Cd2PdPuO6 in C2/m | ML-HSE06 | high-frequency dielectric constant ε∞: 6.16
K2NaAlAs2 in Ibam | ML-HSE06 | high-frequency dielectric constant ε∞: 5.74
KV2O5 in P21/c | ML-r²SCANh | high-frequency dielectric constant ε∞: 3.36
RaCa3F8 in Pm-3m | ML-r2SCAN | high-frequency dielectric constant ε∞: 2.28